Rough figures, taken from calculations and perturbed at random

We ran approximate HSE06 on a V_Zn vacancy beside lithium replacing a zinc atom in InGaZnO4 [P2/m] (an ordered alloy) (remark: the host may rearrange around Li_Zn–v_Zn(0); the host may rearrange around v_Zn(0)) and found that its binding energy with pair and constituents neutral is 1.71 eV.